Machine-learning estimates, not calculations

ML-estimated r2SCAN+rVV10 predicts that M-LiTa₃O₈ (010) covered by orthorhombic AlGaN₂ (010) [wurtzite (10-10)] has a W_sep of 1.99 J/m².
ML-estimated r2SCAN+rVV10 predicts that marcasite-type NiSb₂ (010) covered by cubic LaMg₂ (111) has a W_sep of 2.43 J/m².
ML-estimated r2SCAN+rVV10 predicts that P-6m2 ZrTe(11-20) on Pm-3m TiIr3(110) has a W_sep of 3.47 J/m².
ML-estimated r2SCAN+rVV10 predicts that orthorhombic Na₂PtO₂ (010) covered by monoclinic Cu₂GeS₃ (010) has a W_sep of 0.78 J/m².
ML-estimated r2SCAN+rVV10 gives tetragonal LaCuOS (102) covered by B1 HoS (100) (remark: this method failed a lab check: work of separation) a W_sep of 1.49 J/m².
ML-estimated r2SCAN+rVV10 gives cubic PbTe (110) covered by hexagonal Zr₅Al₃C (101̄0) (remark: this method failed a lab check: work of separation) a W_sep of 1.45 J/m².
ML-estimated r2SCAN+rVV10 gives Pnnm CuSe2(010) on P6/mmm ScB2(11-20) a W_sep of 2.69 J/m².
ML-estimated r2SCAN+rVV10 predicts that t-ZrO₂ (001) covered by hexagonal YSi₂ (101̄1) (remark: this method failed a lab check: work of separation) has a W_sep of 0.98 J/m².
ML-estimated r2SCAN+rVV10 gives trirutile MgSb₂O₆ (100) covered by CsCl-type TiRe (100) (remark: this method failed a lab check: work of separation) a W_sep of 4.17 J/m².
ML-estimated r2SCAN+rVV10 gives Fm-3m Cu(100) on F-43m VFeSb(110) (remark: this method failed a lab check: work of separation) a W_sep of 2.9 J/m².
ML-estimated r2SCAN+rVV10 predicts that Cu₃Au (111)/Si-ended V₃Si (111) (remark: this method has passed no lab check, and failed one on pairs that react) has a W_sep of 3.25 J/m².
ML-estimated r2SCAN+rVV10 predicts that La (001)/tetragonal zirconia-structured ZrO₂ (101) (remark: this method failed a lab check: a work of adhesion's change between two substrates) has a W_sep of 1.42 J/m².
ML-estimated r2SCAN+rVV10 predicts that face-centered cubic Pt (111) covered by rhombohedral Y₂C (101̄4) has a W_sep of 4.02 J/m².
ML-estimated r2SCAN+rVV10 gives cubic KBr (100) covered by tetragonal BaS₃ (100) a W_sep of 0.23 J/m².
ML-estimated r2SCAN+rVV10 gives rhombohedral Bi₂GeTe₄ (0001) covered by hexagonal YGa₂ (101̄1) (remark: this method failed a lab check: work of separation) a W_sep of 0.73 J/m².
ML-estimated r2SCAN+rVV10 gives cubic Li₂Te (111) covered by tetragonal CoSn₂ (110) (remark: this method failed a lab check: work of separation) a W_sep of 0.53 J/m².